Surrogate-model predictions

We ran ML-estimated r²SCAN+rVV10 on Fm-3m LaP(100) on Fm-3m MnO(100) and found that its interfacial work of separation is 1.04 J/m^2.
We ran ML-estimated r²SCAN+rVV10 on LiPb (10-11) on top of LiTa3O8 (110) (remark: this method failed a lab check: work of separation) and found that its interfacial work of separation is 1.07 J/m^2.
We ran ML-estimated r²SCAN+rVV10 on Sc3InN (110) on top of Be (0001) and found that its interfacial work of separation is 2.09 J/m^2.
We ran ML-estimated r²SCAN+rVV10 on PrMg (110) on top of Ni5Ge3 (100) and found that its interfacial work of separation is 3.08 J/m^2.
When Fm-3m NbN(100) on I4/mcm Mo5Si3(101) is calculated with ML-estimated r²SCAN+rVV10, the interfacial work of separation is 2.69 J/m^2.
When P21 Te2O5(001) on R-3c RhF3(01-12) is calculated with ML-estimated r²SCAN+rVV10, the interfacial work of separation is 2.03 J/m^2.
We ran ML-estimated r²SCAN+rVV10 on the ZrSi (111)/Au (001) interface (remark: this method has passed no lab check, and failed one on pairs that react) and found that its interfacial work of separation is 2.82 J/m^2.
We ran ML-estimated r²SCAN+rVV10 on P4/mmm FePt(100) on P-3m1 Ge2As2Te5(0001) (remark: this method failed a lab check: work of separation) and found that its interfacial work of separation is 1.83 J/m^2.